Within ML-r²SCAN+rVV10, amorphous 48.8Al2O3·42.5SrO·8.7Ga2O3 (remark: a learned potential made the glass) is found to have an elastic modulus of 93 GPa.
Within ML-HSE06 + spin-orbit coupling, Mg0.375Zn0.625O/In0.375Al0.625N on ZnO(0001) (remark: this method failed a lab check) is found to have a hole barrier from Mg0.375Zn0.625O into In0.375Al0.625N of -0.28 eV.